# Properties predicted by machine learning for real and hypothetical materials

[ML-r²SCAN] amorphous Co63Fe15B15Si7 (remark: a learned potential made the glass; the modulus is about 15% above a fully relaxed glass's): Young's modulus = 174 GPa
[ML-r2SCAN+rVV10] lanthanum zirconium oxide glass (Zr/(La+Zr) = 0.47) (remark: a learned potential made the glass): Young's modulus = 101 GPa
[ML-r2SCAN+rVV10] amorphous Si78Co22 oxide (remark: a learned potential made the glass): Young's modulus = 64 GPa
[ML-r2SCAN+rVV10] tantalum hafnium oxide glass (Hf/(Ta+Hf) = 0.39) (remark: a learned potential made the glass): Young's modulus = 109 GPa
[ML-r²SCAN] Ni-N-Ti glass (41 at.% N and 6 at.% Ti, balance Ni) (remark: a learned potential made the glass; the modulus is about 15% above a fully relaxed glass's): Young's modulus = 112 GPa
[ML-r2SCAN+rVV10] amorphous Hf82Al12Ta6 oxide (remark: a learned potential made the glass): Young's modulus = 150 GPa
[ML-r2SCAN+rVV10] zinc tungsten germanium oxide glass (W/(Zn+W+Ge) = 0.13, Ge/(Zn+W+Ge) = 0.12) (remark: a learned potential made the glass): Young's modulus = 78 GPa
[ML-r2SCAN+rVV10] amorphous Ge10Al8Se82 (remark: a learned potential made the glass): Young's modulus = 14.6 GPa
[ML-r2SCAN+rVV10] magnesium lanthanum niobium oxide glass (La/(Mg+La+Nb) = 0.36, Nb/(Mg+La+Nb) = 0.23) (remark: a learned potential made the glass): Young's modulus = 95 GPa
[ML-r2SCAN+rVV10] indium tin zinc silicon oxide glass (Sn/(In+Sn+Zn+Si) = 0.15, Zn/(In+Sn+Zn+Si) = 0.11, Si/(In+Sn+Zn+Si) = 0.05) (remark: a learned potential made the glass): Young's modulus = 108 GPa
[ML-r2SCAN+rVV10] zirconium lanthanum titanium oxide glass (La/(Zr+La+Ti) = 0.36, Ti/(Zr+La+Ti) = 0.2) (remark: a learned potential made the glass): Young's modulus = 108 GPa
[ML-r2SCAN+rVV10] lead germanium oxide glass (Ge/(Pb+Ge) = 0.49) (remark: a learned potential made the glass): Young's modulus = 38.0 GPa
[ML-r²SCAN] glassy W-Mo-Fe-Si (23 at.% Mo, 19 at.% Fe and 19 at.% Si, balance W) (remark: a learned potential made the glass; the modulus is about 15% above a fully relaxed glass's): Young's modulus = 203 GPa
[ML-r²SCAN] glassy Ti-Zr-Co-W (16 at.% Zr, 9 at.% Co and 9 at.% W, balance Ti) (remark: a learned potential made the glass; the modulus is about 15% above a fully relaxed glass's): Young's modulus = 87 GPa
[ML-r2SCAN+rVV10] silicon phosphorus zinc lanthanum oxide glass (P/(Si+P+Zn+La) = 0.14, Zn/(Si+P+Zn+La) = 0.07, La/(Si+P+Zn+La) = 0.04) (remark: a learned potential made the glass): Young's modulus = 60 GPa
[ML-r2SCAN+rVV10] amorphous Fe51Si38P11 oxide (remark: a learned potential made the glass): Young's modulus = 65 GPa